Task: estimate the ML-r2SCAN+rVV10 with HSE06 band edges result for tin dioxide (100) [P4_2/mnm] with a copper aluminum disulfide (110) [I-42d] overlayer, coincidence cell 2.
Answer: Ev(CuAlS2) - Ev(SnO2) 2.59 eV

Q: What does ML-r2SCAN+rVV10 with HSE06 band edges give for P-3m1 SnS2(0001) on Imma Be2SnO4(001) [spinel (100)]?
A: The Ev(SnS2) - Ev(Be2SnO4) is 0.10 eV.

Q: What does ML-r2SCAN+rVV10 with HSE06 band edges give for lead bromide (001) [Pnma] with a sodium sulfide (110) [Fm-3m] overlayer?
A: The Ev(Na2S) - Ev(PbBr2) is 0.75 eV.

Q: What does ML-r2SCAN+rVV10 with HSE06 band edges give for Fd-3m MgAl2O4(110) on Imma MgB7(010)?
A: The Ev(MgAl2O4) - Ev(MgB7) is -3.90 eV.